ML estimates for known or invented materials:

With ML-r²SCAN, we obtain for Ba3 S7 Tc2 (space group I4/mmm, no. 139) a m_h (∥ ab) of 0.9 m0.
With ML-r²SCAN, we obtain for Ba1 O6 Sb1 V1 (space group P-31c, no. 163) a m_h (∥ ab) of 3.0 m0.
With ML-r²SCAN, we obtain for Ac1 Al1 O4 Zn1 (space group I4mm, no. 107) a m_h (∥ ab) of 1.0 m0.
With ML-r2SCAN+rVV10, we obtain for Br5 Fr2 I1 Tc1 (space group I4mm, no. 107) a m_h (∥ ab) of 1.9 m0.